# Neural-network predictions (not calculations)

[ML-r2SCAN+rVV10 with HSE06 band edges] fcc Pd(111)/tetragonal SnO(001) (remark: this method failed a lab check): n-SBH = -0.01 eV
[ML-r2SCAN+rVV10 with HSE06 band edges] hexagonal Ti(0001)/cubic LaN(100) (remark: this method failed a lab check): n-SBH = -0.50 eV
[ML-r2SCAN+rVV10 with HSE06 band edges] orthorhombic Y₃Ge₅(010)/tetragonal BaMoO₄(112), fit 2 (remark: this method failed a lab check): n-SBH = 0.77 eV
[ML-r2SCAN+rVV10 with HSE06 band edges] hexagonal AuSn(0001)/hexagonal perovskite Ba₅Nb₄O₁₅(0001) (remark: this method failed a lab check): n-SBH = 0.53 eV
[ML-r2SCAN+rVV10 with HSE06 band edges] rhombohedral Ni₃Se₂(01-12)/α-CdP₂(100) (remark: this method failed a lab check): n-SBH = 1.31 eV
[ML-r2SCAN+rVV10 with HSE06 band edges] fcc Ni(111)/cubic GaP(110) (remark: this method failed a lab check): n-SBH = 1.10 eV
[ML-r2SCAN+rVV10 with HSE06 band edges] hexagonal C(0001)/cubic CsCl(110) (remark: this method failed a lab check): n-SBH = 4.38 eV
[ML-r2SCAN+rVV10 with HSE06 band edges] fluorite-type PrH₂(111)/cubic CsH(100) (remark: this method failed a lab check; 4f levels left out): n-SBH = 0.24 eV
[ML-r2SCAN+rVV10 with HSE06 band edges] fcc Pt(111)/cubic Mg₂Sn(111) (remark: this method failed a lab check): n-SBH = 0.02 eV
[ML-r2SCAN+rVV10 with HSE06 band edges] hexagonal Mg(10-10)/cubic PbS(100) (remark: this method failed a lab check): n-SBH = -0.34 eV
[ML-r2SCAN+rVV10 with HSE06 band edges] cubic Nb₃Ge(110)/orthorhombic PbZrO₃(001) (remark: this method failed a lab check): n-SBH = 0.48 eV
[ML-r2SCAN+rVV10 with HSE06 band edges] cubic LaMg(100)/Ba₂AsI(10-11) [R-3m] (remark: this method failed a lab check): n-SBH = 0.04 eV
[ML-r2SCAN+rVV10 with HSE06 band edges] I4/mmm MoSi2(001) on R-3c CaCO3(10-11) (remark: this method failed a lab check): n-SBH = 2.97 eV
[ML-r2SCAN+rVV10 with HSE06 band edges] orthorhombic Cu₃Sn(001)/orthorhombic Sb₂Se₃(100) (remark: this method failed a lab check): n-SBH = 0.37 eV
[ML-r2SCAN+rVV10 with HSE06 band edges] cementite-type Cr₃C(010)/ε-ZnO₂H₂(001) (remark: this method failed a lab check): n-SBH = 1.03 eV
[ML-r2SCAN+rVV10 with HSE06 band edges] I4/mmm TiAl3(001) on Pm-3m LaAlO3(100) (remark: this method failed a lab check): n-SBH = 0.80 eV
[ML-r2SCAN+rVV10 with HSE06 band edges] Pa-3 CuS2(110) on F-43m GaAs(110) (remark: this method failed a lab check): n-SBH = 0.94 eV
[ML-r2SCAN+rVV10 with HSE06 band edges] monoclinic Nb₂Se(100)/rhombohedral Ca₂AsI(10-14) (remark: this method failed a lab check): n-SBH = 0.92 eV
[ML-r2SCAN+rVV10 with HSE06 band edges] tetragonal Sn(110)/GaSe(0001) [P6₃/mmc] (remark: this method failed a lab check): n-SBH = 0.79 eV
[ML-r2SCAN+rVV10 with HSE06 band edges] cubic Co₂MnSi(111)/tetragonal Cu₂CdSiTe₄(110) (remark: this method failed a lab check): n-SBH = 0.60 eV
[ML-r2SCAN+rVV10 with HSE06 band edges] trigonal Sb₂Te(0001)/rhombohedral CaPdF₆(01-12) (remark: this method failed a lab check): n-SBH = 0.74 eV
[ML-r2SCAN+rVV10 with HSE06 band edges] P213 CoSi(100) on Pnma SrSnO3(010) (remark: this method failed a lab check): n-SBH = 0.65 eV
[ML-r2SCAN+rVV10 with HSE06 band edges] Pm-3m ScPd3(110) on I41/amd LuPO4(110) (remark: this method failed a lab check): n-SBH = 3.23 eV
[ML-r2SCAN+rVV10 with HSE06 band edges] I-4 Ti3Ge(100) on P63mc AlN(11-20) (remark: this method failed a lab check): n-SBH = 2.34 eV